Estimated by a model fitted to DFT

[ML-predicted r2SCAN+rVV10] Cd (10-10)/Ti (0001): work of separation = 2.7 J/m2
[ML-predicted r2SCAN+rVV10] Mo3Te4 (10-11)/B (01-12) (remark: this method failed a lab check: work of separation): work of separation = 1.8 J/m2
[ML-predicted r2SCAN+rVV10] NbGa3 (112)/WTe2 (001): work of separation = 0.7 J/m2
[ML-predicted r2SCAN+rVV10] ZrRu (111)/hexagonal Co (0001): work of separation = 4 J/m2